According to ML-r2SCAN+rVV10 with HSE06 band edges, P-3m1 PtSe2(0001) on I41/amd BaCu2O2(100) (remark: this method failed a lab check) has a Schottky barrier to the conduction band of 1.8 eV.
According to ML-r2SCAN+rVV10 with HSE06 band edges, iron platinum (001)/InGaO<sub>3</sub>(11-20) (remark: this method failed a lab check) has a Schottky barrier to the conduction band of 0.0 eV.
At the ML-r2SCAN+rVV10 with HSE06 band edges level, Cmcm NiB(010) on P2/c LuTaO4(010) (remark: this method failed a lab check) shows a Schottky barrier to the conduction band of 1.3 eV.
At the ML-r2SCAN+rVV10 with HSE06 band edges level, La<sub>2</sub>BiO<sub>2</sub>(101)/strontium sulfide (100) (remark: this method failed a lab check) shows a Schottky barrier to the conduction band of 0.8 eV.
According to ML-r2SCAN+rVV10 with HSE06 band edges, cobalt disilicide (110)/rhombohedral gallium oxide (0001) (remark: this method failed a lab check) has a Schottky barrier to the conduction band of 1.2 eV.
At the ML-r2SCAN+rVV10 with HSE06 band edges level, nickel monosilicide (111)/Sr<sub>2</sub>GeSe<sub>4</sub>(010), coincidence cell 2 (remark: this method failed a lab check) shows a Schottky barrier to the conduction band of 0.9 eV.
According to ML-r2SCAN+rVV10 with HSE06 band edges, Ti<sub>5</sub>Si<sub>4</sub>(001)/ruthenium diarsenide (010) (remark: this method failed a lab check) has a Schottky barrier to the conduction band of 0.0 eV.
According to ML-r2SCAN+rVV10 with HSE06 band edges, scandium monosulfide (100)/gallium fluoride (0001) (remark: this method failed a lab check) has a Schottky barrier to the conduction band of 0.8 eV.